Machine-learning estimates, not calculations

Q: What does ML-predicted HSE06 give for F_O-Mnᵢ in monoclinic HfO₂ in P2₁/c?
A: The association energy for neutral defects (positive if bound) is 1.62 eV.